Learned estimates of DFT results for real and hypothetical materials (not calculations):

| crystal | symmetry | theory | ionization potential [eV] |
|---|---|---|---|
| (100) Ga3Re8Se16 surface | No. 2 | ML-r²SCAN+rVV10 | 5.14 |
| (11-20) ZnIn4As4Se surface | No. 160 | ML-DFT-r2SCAN | 5.18 |